Si<sub>0.85</sub>Mg<sub>0.15</sub>O<sub>1.71</sub>N<sub>0.09</sub> glass by ML-r²SCAN+rVV10 (remark: a learned potential made the glass) => tensile modulus 79 GPa
rhombohedral LaLu<sub>3</sub>Ti<sub>4</sub>O<sub>14</sub> [R32] by ML-r²SCAN => ion-clamped dielectric constant 5.52
CdSe(10-10) contacted by VPt<sub>2</sub> by ML-r²SCAN => interfacial energy 1.25 J/m^2
tetragonal VAl<sub>8</sub> [I4/mmm] by ML-HSE => estimated band gap E<sub>g</sub> 0.00 eV
Au3In on AlSb(001) by ML-r²SCAN => interfacial energy 0.15 J/m^2
hexagonal CrSe<sub>2</sub> (chromium diselenide) [P6<sub>3</sub>/mmc] by ML-r²SCAN+rVV10 => bulk elastic modulus 38.7 GPa
Pt2GaAl [P4/mmm] by ML-r²SCAN => E<sub>form</sub> -0.82 eV per atom
orthorhombic Fe<sub>6</sub>AlBe<sub>2</sub> [Immm] by ML-r²SCAN => estimated band gap E<sub>g</sub> 0.00 eV